Machine-learning estimates for possibly hypothetical materials:

SnTlNaSe2 (C2/m) was studied in ML-r²SCAN with spin–orbit coupling, where its CB spin-splitting coefficient α equals 0.0000 eV Å.

Within ML-DFT (r2SCAN), ordered Sn0.25Ge0.5Si0.25 (I-42d) is found to have a maximum shear piezoelectric response d_shear of 0.72 pC/N.

Within ML-DFT (r2SCAN), Sb2WLa (P4/mmm) is found to have a smallest principal plasma frequency of 2.80 eV.

Within ML-r²SCAN+rVV10, non-crystalline gallium-selenium (27 at.% Ga and 73 at.% Se) (remark: a learned potential made the glass) is found to have an average atomic coordination of 2.8.

CuKRbCl4 (P21/m) was studied in ML-r²SCAN+U+rVV10, where its FM stabilisation energy against the most favourable competing order equals -2 meV per magnetic atom.

Within ML-DFT (r2SCAN), HgFrP3O9 (P212121) is found to have a me* along c of 0.84 m₀.

Sn4Pt2MgCa (Amm2) was studied in ML-DFT (r2SCAN), where its interband part of Im ε(ω) at a photon energy of 1.5 eV equals 25.1.

Within ML-r²SCAN with HSE06 band edges, the AlN (000-1)–Ta3B4 interface (remark: this method failed a lab check) is found to have a p-type barrier height of 3.60 eV.

Within ML-DFT (r2SCAN), CoNiGe2 (Pmc21) is found to have an average sound velocity of 3.56 km s⁻¹.

Within ML-DFT (r2SCAN), In3Pr2Si2 (C2/m) is found to have a bulk modulus −V(∂P/∂V) of 68 GPa.

Within ML-r²SCAN+rVV10, SnLa4PS2 (P2/m) is found to have a reflectivity for light of wavelength 550 nm of 28.5 %.

Within ML-hybrid DFT (HSE06), SrFeBTa2O8(OH)2 (C2/c) is found to have a reflectivity below the band gap of 0.107.